Properties predicted by machine learning.

ML-r2SCAN with HSE06 band edges gives Li on Mg's site in MgGeP2 [I-42d] (remark: further charges may be stable) a transition level above valence band (0/-1) of 0.1 eV.
ML-DFT-r2SCAN gives the ordered Zr0.5Ti0.5Zn2 (110) surface [P4/mmm, tetragonal] a work function of 4.3 eV.
ML-DFT-r2SCAN predicts that BiGaO3 [Cm] has a mean electron mass of 0.4 m_e.
ML-HSE06 + spin-orbit coupling gives Al0.0625Ga0.9375As0.5625Sb0.4375/In0.875Al0.125As0.1875P0.8125 grown on InP(001) (remark: this method failed a lab check) a hole barrier from the first layer into the second of 0.7 eV.
ML-DFT-r2SCAN gives the Ca3ZrAg3Pd19Au2 (001) surface [Pmmn, orthorhombic] a surface energy of 1.2 J/m2.
ML-r2SCAN+rVV10 predicts that the C22H19CuN3O5S (1-10) surface [P1, triclinic] has an ionization energy of 5.5 eV.
ML-r2SCAN+rVV10 gives Na4PbSb3 [Pmma, orthorhombic] a shear modulus of 16 GPa.
ML-HSE06 + spin-orbit coupling gives Al0.3125Ga0.6875Sb/In0.3125Ga0.6875As0.5Sb0.5 on GaSb(001) (remark: this method failed a lab check) an electron barrier from the first layer into the second of -0.8 eV.
ML-r2SCAN+rVV10 predicts that RbMgMoCl6 [P312, trigonal] has a hole mass of 12 m_e.
ML-DFT-r2SCAN predicts that Ru with Co in solid solution (400 K) has a free energy of segregation to grain boundaries of -0.3 eV.
ML-r2SCAN+rVV10 predicts that GaN (110) (F-43m) on SrCN2 (11-20) (R-3m) (remark: this method failed a lab check) has a work of separation of 1.1 J/m².
ML-DFT-r2SCAN gives Sc3ZrC2Te2 [P3m1, trigonal] a plasma frequency of 3.0 eV.
ML-r2SCAN with HSE06's shift predicts that melt-quenched amorphous Pb33Te53S14 (remark: a learned potential made the glass; this method failed a lab check) has a predicted Tauc gap of 0.8 eV.
ML-DFT-r2SCAN predicts that Na3CoN2 [Ibam, orthorhombic] has a mean electron mass of 1.8 m_e.
ML-DFT-r2SCAN predicts that amorphous Si80Ge20 oxynitride with 51% N (remark: a learned potential made the glass) has a static dielectric constant of 6.8.
ML-DFT-r2SCAN predicts that the (001) surface of Y5CuGa4 [P4/mmm] has a work function of 3.9 eV.
ML-DFT-r2SCAN predicts that KCuPS4 [I-4, tetragonal] has a predicted band gap of 0.2 eV.
ML-DFT-r2SCAN gives melt-quenched amorphous Mg0.66Ta0.34O1.098N0.275 (remark: a learned potential made the glass) a static dielectric constant of 15.
ML-r2SCAN+rVV10 predicts that 1T-TaS2/1L BiOI has a unrelaxed work of separation of 0.2 J/m².
ML-r2SCAN+rVV10 predicts that the (100) surface of KNaMoO4 [F-43m] has an ionization energy of 6.5 eV.
ML-r2SCAN+rVV10 gives FeP2 (010) (Pnnm) on CaO (100) (Fm-3m) (remark: this method failed a lab check) a work of separation of 0.5 J/m².
ML-DFT-HSE06 gives Er2CuGe6 [Amm2, orthorhombic] (remark: 4f levels left out) a predicted band gap of 0.0 eV.
ML-r2SCAN+rVV10 predicts that the BaCoNiP2 (112) surface [I-4m2, tetragonal] has a work function of 3.4 eV.
ML-DFT-r2SCAN predicts that a-Al2O3 covered by Os3Ca, with 4.5 interfacial O atoms per nm² (remark: a learned potential made the glass; this method failed a lab check) has an effective work function of 3.6 eV.
ML-DFT-PBEsol predicts that SrAlGe [P63/mmc, hexagonal] has a phonon-limited resistivity at 300 K of 72 μΩ cm.
ML-r2SCAN+rVV10 gives Ga2CaO4 [Imma, orthorhombic] an energy of formation of -2.5 eV/atom.
ML-DFT-r2SCAN predicts that Ba3PC4 [C2/m, monoclinic] has a predicted band gap of 0.1 eV.
ML-r2SCAN+rVV10 predicts that MgH4CuVO4·H2O [Pmn21, orthorhombic] has a mean electron mass of 5 m_e.
ML-r2SCAN+D4 gives Ca2ZnZrS5 [Cmc21, orthorhombic] a bulk modulus of 52 GPa.
ML-r2SCAN+rVV10 predicts that amorphous Mo52Zr48 oxide (remark: a learned potential made the glass) has a Young's modulus of 72 GPa.
ML-DFT-r2SCAN predicts that Y3Mg2SbS8 [Pmm2, orthorhombic] has an energy of formation of -1.8 eV/atom.
ML-DFT-r2SCAN predicts that Y2RuAgC [Fmm2, orthorhombic] has a phonon-limited resistivity at 300 K of 23 μΩ cm.